Machine-learning estimates, not calculations

compound	theory	remark	result
P4/nmm LaSF(101) on Cmcm AgCuS(110)	ML-estimated r2SCAN+rVV10	-	separation work 0.95 J/m^2
Pt3Sn (111)/NaF (110) (rock salt structure) interface	ML-estimated r2SCAN+rVV10	this method failed a lab check: a work of adhesion's change between two substrates	ideal work of separation (W_sep) 0.78 J/m^2
I4/mmm In(101) on R-3m CuCrO2(01-12)	ML-estimated r2SCAN+rVV10	this method failed a lab check: work of separation	separation work 0.77 J/m^2
NbIr (100) grown on TaNi2 (001)	ML-estimated r2SCAN+rVV10	-	separation work 4.81 J/m^2
tetragonal YSi2 (001) grown on PaIr3 (110)	ML-estimated r2SCAN+rVV10	-	separation work 4.77 J/m^2
Cr3C2 (001) grown on MgPdF6 (01-12)	ML-estimated r2SCAN+rVV10	this method failed a lab check: work of separation	separation work 4.42 J/m^2
Fm-3m ZrB12(100) on C2/m Ta2Te3(20-1)	ML-estimated r2SCAN+rVV10	-	separation work 0.61 J/m^2
Bi2O2Se (112) grown on MnTe (10-10)	ML-estimated r2SCAN+rVV10	-	separation work 0.46 J/m^2
Fm-3m Rb2S(110) on R-3c NdAlO3(01-12)	ML-estimated r2SCAN+rVV10	-	separation work 1.03 J/m^2
Al (111)/WB (110) (α-MoB structure) interface	ML-estimated r2SCAN+rVV10	this method has passed no lab check, and failed one on pairs that react	ideal work of separation (W_sep) 2.74 J/m^2
CoSi2 (111) grown on NiGe (001)	ML-estimated r2SCAN+rVV10	-	separation work 2.3 J/m^2
F-43m SiC(100) on Pnma GaO2H(100)	ML-estimated r2SCAN+rVV10	-	separation work 4.46 J/m^2
LaSn3 (110) grown on PrMg (110)	ML-estimated r2SCAN+rVV10	-	separation work 1.87 J/m^2
Pnna BiNbO4(010) on Fm-3m Na2Te(111)	ML-estimated r2SCAN+rVV10	-	separation work 0.82 J/m^2
Fd-3m LaRh2(110) on Fm-3m Ir2P(110)	ML-estimated r2SCAN+rVV10	-	separation work 3.86 J/m^2
LiPd (0001) grown on Nb3Sn (100)	ML-estimated r2SCAN+rVV10	-	separation work 3.39 J/m^2